Properties predicted by machine learning for materials that may not exist (not calculations).

ML-DFT-r2SCAN gives Au4Al3Se4 in Immm an incompressibility of 51.0 GPa.
ML-r2SCAN+rVV10 with HSE06 band edges gives Fm-3m ZrC(100) on I4/mmm Ca4Sb2O(001) (remark: this method failed a lab check) an n-type barrier height of 1.08 eV.
ML-DFT-r2SCAN gives PbBi2FeBaO4F in C2 an estimated band gap of 0.39 eV.
ML-DFT-r2SCAN predicts that PdIr2Sn3Y2Ca in P-62m has a shear modulus G of 47.8 GPa.
ML-r2SCAN with HSE06 band edges predicts that the point defect N_O in Pt3ZnO6 in Cmmm (remark: further charges may be stable) has a (+/0) defect level above the top of the valence band of 0.01 eV.
ML-DFT-HSE06 predicts that the point defect K_Ba in Ag2BaGeSe4 in I222 (remark: further charges may be stable) has an acceptor ionization energy (0/−) of 0.02 eV.
ML-r2SCAN+U gives As3CrO8 in P6_3mc a m_h of 9.6 m0.
ML-DFT-r2SCAN gives Li5SbO5 in C2/m a m_h of 2.24 m0.
ML-G0W0 with spin-orbit coupling predicts that AlZn2NaTe4 in I-4 has an estimated band gap of 2.54 eV.
ML-DFT-r2SCAN predicts that a Ga4CaS7(110) slab in Pmn2_1 has an ionization energy of 6.12 eV.
ML-r2SCAN with HSE06 band edges gives Mn on Sb's site in MgSb2O6 in P-31m (in the growth that favours it most) (remark: further charges may be stable) a formation energy ΔE_f with the Fermi level at the center of the bandgap of 1.37 eV.
ML-r2SCAN with HSE06 band edges predicts that Zn on Se's site in ZnSe in P63mc (remark: further charges may be stable) has an acceptor ionization energy (0/−) of 2.15 eV.
ML-DFT-HSE06 predicts that amorphous Ga13Te87 (at.%) (remark: a learned potential made the glass) has an estimated band gap E_g excluding band-tail states of 1.17 eV.
ML-DFT-r2SCAN gives an Y3Cu4Na(001) slab in P4/mmm a work function Φ of 2.52 eV.
ML-DFT-r2SCAN gives a dilute Sr solute in zirconium (Zr) in P6/mmm a ΔH_sol (elemental solute reference) of 1.88 eV.
ML-DFT-HSE06 gives C4H14MoN2S4 in P-1 an estimated band gap of 2.67 eV.
ML-HSE06 with spin–orbit coupling gives the interface of Ga0.8125In0.1875Sb with Al0.625In0.375Sb, pseudomorphic on GaSb(001) (remark: this method failed a lab check) a valence band offset ΔE_v (positive if lower in In0.375Al0.625Sb) of 0.21 eV.
ML-r2SCAN, quasi-harmonic to first order gives Y5In15Cu4Ni6Ge10 in Pmm2 an α_V/3 at 300 K (r2SCAN) of 14.4 10⁻⁶/K.
ML-DFT-HSE06 gives IrAg3Br8 in P6_3/mmc an estimated band gap of 0.00 eV.
ML-DFT-r2SCAN gives Sc9Y2B6 in P6/mmm a formation enthalpy of -0.34 eV atom⁻¹.
ML-r2SCAN on a learned potential's paths gives Si interstitial migration in zinc metasilicate (ZnSiO3) in R-3 (ion charge: 2, path: the easiest) an activation barrier for hopping of 1.78 eV.
ML-DFT-HSE06 predicts that Rb2Ge2TeS7 in P-31m has an estimated band gap of 2.21 eV.
ML-DFT-r2SCAN gives Th3As3Te in R3c a mean linear CTE at 300 K of 10.4 10⁻⁶/K.
ML-DFT-r2SCAN predicts that La3Ga3Pt in Fd-3m has a plasma frequency of 1.98 eV.
ML-HSE06 with spin–orbit coupling predicts that the interface of Al0.5625In0.4375As with In0.5625Al0.1875Ga0.25As, pseudomorphic on InP(110) (remark: this method failed a lab check) has a conduction band offset ΔE_c (positive if lower in In0.4375Al0.5625As) of -0.40 eV.
ML-DFT-r2SCAN predicts that the (010) surface of GeClF in Pna21 has an ionization energy of 7.17 eV.
ML-G0W0 with spin-orbit coupling gives K9Ta3Tl2Ge4F6 in P-1 an estimated band gap of 1.21 eV.
an ML model of the study of adsorption in HSE06+D4 (starting from r2SCAN's structures) predicts that a WCu4O5(100) slab in I-4 has an energy of adsorption of hydrogen from D4-corrected HSE06 of 0.29 eV.
ML-r2SCAN+D4 gives the (30-4) surface of GeTeS in Pc a specific surface energy of 0.32 J/m^2.
ML-DFT-r2SCAN gives ScNb4Zn2Cd2Si in C2/m a room-temperature resistivity of 62 μΩ-cm.
ML-r2SCAN+rVV10 gives Be3SiAs2Te2 in P-4m2 an estimated band gap of 1.13 eV.
ML-r2SCAN+rVV10 with HSE06 band edges predicts that LuVO4 (100) on SnS2 (0001) has a valence band offset ΔE_v (positive if lower in SnS2) of -1.32 eV.